Approximate values from a learned model (not calculations)

Calculations on Ga5P3Se2As (No. 25) with ML-r2SCAN yield a constant-volume specific heat capacity at 298 K of 0.369 kJ/(kg K).
Calculations on Sc3Ru5Sb2 (Pm-3n) with ML-r2SCAN yield a spectral reflectance R(λ) at 650 nm of 50.8 %.
With ML-r2SCAN+rVV10 shifted to the HSE06 gap, we obtain for Cs8Rb4Hg3Br6Cl12 (No. 2) a double refraction for 589 nm light of 0.0223.
Calculations on AlNi2F7 (No. 140) with ML-r2SCAN+U shifted to the HSE06 gap yield a refractive index at 589 nm (E ⊥ c) of 1.49.
With ML-r2SCAN, we obtain for Sr2Al4As3O2 (I4/mmm) a CIELAB lightness of 56.9.
Calculations on LiMgCrF6 (No. 163) with ML-r2SCAN+U yield an energy of the next same-spin conduction band above the lowest conduction band of 0.00 eV.
Calculations on RuBe2 (No. 194) with ML-r2SCAN yield a cohesive energy Ec of 5.01 eV per atom.
Calculations on Mg2TeSe (No. 156) with ML-r2SCAN and r2SCAN+rVV10 yield a highest polar longitudinal optical phonon frequency of 324 cm⁻¹.